Machine-learning estimates for known or invented materials

FrNaNpO$_4$ [Imma] by ML-r2SCAN shifted to the HSE06 gap -> long-wavelength refractive-index anisotropy 0.069
B$_4$H$_{14}$I$_6$N$_2$Pb [P2$_1$/c] by ML-r2SCAN shifted to the HSE06 gap+SOC -> long-wavelength refractive-index anisotropy 0.052